Machine-learning estimates, not calculations

Formula; Space group; System; Method; Remark; Result
SiC; F-43m; W migration by the vacancy mechanism, 3C, on Si's site, paired with a vacancy of Si, charge -1; surrogate r2SCAN; -; energy barrier for diffusion (excluding formation) 3.99 eV
monoclinic HfO2; -; As at a site normally held by Hf immediately neighbouring substitutional Ca on the Hf site; ML-estimated HSE06; shallow levels aren't counted; (-1/-3) level measured from the valence band maximum 3.74 eV
beta-Ga2O3; -; first-neighbour pair formed by P substituting for O and substitutional Hf on the Ga site; ML-estimated HSE06; -; binding energy when E_F lies at the conduction band's bottom 0.08 eV
diamond cubic Si; -; first-neighbour pair formed by the Pd_Si substitutional defect and C substituting for Si; ML-HSE06; -; association energy for C_Si(0) + Pd_Si(0) → C_Si–Pd_Si(0) 0.62 eV
α-Al2O3; -; Ag_Al-Sn_Al complex; ML-estimated HSE06; shallow levels aren't counted; energy of the +1/0 transition below the conduction band bottom 7.22 eV